At the ML-r2SCAN level, non-crystalline 92.3Lu<sub>2</sub>O<sub>3</sub>·7.7GeO<sub>2</sub> (remark: a learned potential made the glass) shows a DC dielectric constant of 15.

At the ML-r2SCAN+U level, Bi<sub>2</sub>NiO<sub>6</sub> in P-31m (300 K) shows an isotopically pure κ<sub>ph</sub> of 9 W m⁻¹ K⁻¹.

According to ML-r2SCAN, the (010) surface of Ti2WC3 in Pnma has a r²SCAN adsorption energy of OH of -0.5 eV.

According to ML-r2SCAN, Cu<sub>3</sub>Dy<sub>2</sub>Hf<sub>2</sub>MgZr in P-3m1 has a bare plasma frequency ω<sub>pl</sub> of 2.5 eV.

At the ML-HSE06 level, La<sub>2</sub>N<sub>3</sub>O<sub>3</sub>WY in P2<sub>1</sub> shows an electronic dielectric constant of 5.6.

According to ML-r2SCAN, Cu<sub>5</sub>Pd<sub>21</sub>Sn<sub>26</sub>Zr<sub>26</sub> in R3 has a shear modulus G of 56 GPa.

According to ML-r2SCAN, Ni<sub>8</sub>Sn<sub>4</sub>SrY in I422 has a formation enthalpy of -0.3 eV atom⁻¹.

At the ML-r2SCAN+rVV10 level, Hg<sub>2</sub>I<sub>6</sub>Sn in R-3 shows a formation enthalpy of -0.4 eV atom⁻¹.